Estimated by a model fitted to DFT

| Compound | Method | Interfacial work of separation [J/m^2] |
|---|---|---|
| P-62m Pd2Ge(10-10) on Fd-3m YRh2(110) | estimated r²SCAN+rVV10 | 3.31 |